Estimates, from a fitted model

# ML-estimated band gap [electron-volts]; ML-estimated Young's modulus [GPa]; ML-estimated total thermal conductivity [W m⁻¹ K⁻¹]
cadmium zinc gallium sulfide Cd0.0146Zn0.3504Ga0.453S is 3.43 74 3.85
RbAsS2 is 2.41 18.9 1.19
I41/amd Yb4O3 is 0.58 128 2.23
sodium yttrium mercury sulfide NaYHgS3 is 2.92 53 1.03
Li2Al2SbCl11 is 4.37 15.3 0.64
AlSb2O4Br is 3.19 66 2.05
NiC2(SeN)2 is 2.23 35.3 5.2
Li4.16Ga0.84TeO6 is 4.74 145 2.53